CsTl3Sn4S6 (P-1), (010)-oriented surface; ML-r2SCAN+rVV10; surface energy 0.27 J/m²
LuZr26O54 (Fm-3m), (100)-oriented surface; ML-GGA-PBEsol; surface energy 1.30 J/m²
GeNb4Se8 (P6_3mc); ML-r2SCAN+rVV10; plasma frequency 1.55 eV
Si3As2S3 (P-1); ML-r2SCAN+rVV10; predicted band gap 1.91 eV